Values estimated by a neural network for possibly hypothetical materials (not calculations)

Calculations on the CdSe(0001)–ZrCr2 interface with ML-r²SCAN yield an interface energy per unit area of -0.26 J/m2.

Calculations on PH15C17O in C2/m, #12 with ML-r2SCAN+rVV10 yield a me* of 4.6 m_e.

With ML-HSE, we obtain for a Sc_{Hf} center in Ca2HfO4 in Pbam, #55 (remark: further charges may be stable) an acceptor ionization energy (0/1-) of 0.75 eV.

With ML-r2SCAN+rVV10, we obtain for Ni(001) bonded to C40-type TaSi2(0001) (remark: this method failed a lab check) a W_sep of 5.14 J/m2.

With ML-r2SCAN with HSE06 band edges, we obtain for La on Sr's site in Sr6CaHf(BO3)6 in R-3 (in the growth that favours it most) (remark: further charges may be stable) a formation energy with the Fermi level at midgap of -0.62 eV.

With ML-r2SCAN+rVV10, we obtain for glassy Se0.84Ge0.1Ga0.06 (remark: a learned potential made the glass) an E_form of -0.09 eV atom⁻¹.

Calculations on a S_{Cd} center in Zn3CdS4 in I-42m, #121 with ML-HSE (remark: further charges may be stable) yield an ε(1+/0) − Ev of 0.76 eV.

Calculations on Cm InGa3N4(010) [wurtzite (11-20)] deposited on R32 Ga7Te10(01-12) with ML-r2SCAN+rVV10 (remark: this method failed a lab check) yield a W_sep of 0.92 J/m2.

With ML-r²SCAN, we obtain for Ca2InVN4 in P21, #4 an average LTC at 300 K excluding isotope scattering, from r2SCAN Boltzmann transport calculations of 6.5 W/m-K.

Calculations on an As_{H} center in MgCO3·5H2O in P1, #1 with ML-HSE (remark: further charges may be stable) yield an acceptor ionization energy (0/1-) of 4.87 eV.

With ML-r2SCAN+U, we obtain for the (010) facet of Na5Mn2AlCl12 in P-1, #2 a surface formation energy of 0.22 J/m2.

Calculations on amorphous Se75La25 oxide with ML-r2SCAN+rVV10 (remark: a learned potential made the glass) yield a Young's modulus of elasticity of 41.2 GPa.

Calculations on the junction between LaScO3 and PbZrO3 (substrate: SrZr0.75Ti0.25O3(001)) with an ML model of a dielectric-dependent hybrid + SOC (remark: this method failed a lab check) yield an Ev(LaScO3) - Ev(PbZrO3) of -0.84 eV.

Calculations on glassy Ga0.52Sn0.39Hf0.09O1.74 with ML-r²SCAN (remark: a learned potential made the glass) yield an εs of 13.6.

With ML-r2SCAN+rVV10, we obtain for Na(110) bonded to TiSi2(010) (C49 type) (remark: this method failed a lab check) a W_sep of 1.13 J/m2.

Calculations on C in hcp Co at 850 K with ML-r²SCAN yield a GB segregation free energy of -0.54 eV.